Estimates for ideal, clean interfaces

β-Ta2N(11-2-1) deposited on trigonal CaMg2Sb2(10-11) by estimated r2SCAN+rVV10 (remark: this method failed a lab check: work of separation) → work of separation per unit area 1.4 J m⁻²